Estimated by a model fitted to DFT

Formula, Symmetry, System, Method, Remark, Result
3C-silicon carbide, -, Cl–Pt defect pair (Cl_{C}–Pt_{C}), ML-HSE06, shallow levels aren't counted, (2+/3+) level relative to the valence band maximum 0.76 eV
rutile SnO2, P42/mnm, S on O's site next to interstitial Na, estimated HSE06, shallow levels aren't counted, (5+/7+) level relative to the valence band maximum 0.32 eV
monoclinic hafnium oxide, No. 14, Cu–O defect pair (Cu_{i}–O_{i}), ML-predicted HSE06, shallow levels aren't counted, (3-/-) level relative to the valence band maximum 5.25 eV
wurtzite gallium nitride, -, Mg–Re defect pair (Mg_{Ga}–Re_{Ga}), ML-predicted HSE06, shallow levels aren't counted, acceptor ionization energy (-/0) 2.99 eV